* Rb2PuCl6 in Fm-3m, no. 225, at 300 K: ML-r²SCAN+rVV10 median heat-carrier MFP 4.1 nm
* LiAgAl2Te4 in I-4, no. 82, at 300 K: ML-r²SCAN+rVV10 median heat-carrier MFP 90 nm
* Rb8CoNi3F24 in Fm-3m, no. 225, at 300 K: ML-r²SCAN+U median heat-carrier MFP 9.0 nm
* FeTi(BO3)2 in P-31c, no. 163, at 300 K: ML-r²SCAN+U median heat-carrier MFP 24.4 nm
* RaCa2MgSi2O8 in P-3m1, at 300 K: ML-r2SCAN meta-GGA median heat-carrier MFP 8.8 nm
* CsHoSe2 in R-3m, no. 166, at 300 K: ML-r²SCAN+rVV10 median heat-carrier MFP 18.0 nm
* Ba2CaUO6 in Fm-3m, no. 225, at 300 K: ML-r2SCAN meta-GGA median heat-carrier MFP 2.69 nm
* Al(SeO3)F in P21/c, at 300 K: ML-r2SCAN meta-GGA median heat-carrier MFP 50 nm
* NaFe(CO3)2 in R-3, no. 148, at 300 K: ML-r²SCAN+U median heat-carrier MFP 15.6 nm
* Cs5RbH6 in C2/m, no. 12, at 300 K: ML-r2SCAN meta-GGA median heat-carrier MFP 17.5 nm
* Li3Fe2CrO6 in P-1, no. 2, at 300 K: ML-r²SCAN+U median heat-carrier MFP 28.4 nm
* MgAg2Ge2Se3SO4 in P-1, no. 2, at 300 K: ML-r2SCAN meta-GGA median heat-carrier MFP 3.41 nm
* Na2B10H10 in P6422, at 300 K: ML-r2SCAN meta-GGA median heat-carrier MFP 11.1 nm
* SrMg2ZnF8 in P-1, no. 2, at 300 K: ML-r2SCAN meta-GGA median heat-carrier MFP 6.7 nm
* Ra2CrNbO6 in P63/mmc, at 300 K: ML-r²SCAN+U median heat-carrier MFP 67 nm
* SrCuF6 in P-1, no. 2, at 300 K: ML-r2SCAN meta-GGA median heat-carrier MFP 5.0 nm
* Rb3CrCl6 in P-31c, no. 163, at 300 K: ML-r²SCAN+U median heat-carrier MFP 14.4 nm
* Am3AuO6 in P-1, at 300 K: ML-r2SCAN meta-GGA median heat-carrier MFP 40 nm
* BaPdSnO6 in P312, no. 149, at 300 K: ML-r2SCAN meta-GGA median heat-carrier MFP 21.0 nm
* Ga3Y5O12 in I212121, no. 24, at 300 K: ML-r2SCAN meta-GGA median heat-carrier MFP 97 nm
* Ba4Ta6Mn13Se12O21 in P-1, no. 2, at 300 K: ML-r²SCAN+U median heat-carrier MFP 16.2 nm
* Ca2GdTaS6 in P21/c, no. 14, at 300 K: ML-r2SCAN meta-GGA median heat-carrier MFP 19.0 nm
* Li2CaTe2AsP in R3m, at 300 K: ML-r2SCAN meta-GGA median heat-carrier MFP 10.0 nm
* CsTiO(PO4) in P21/c, at 300 K: ML-r2SCAN meta-GGA median heat-carrier MFP 4.7 nm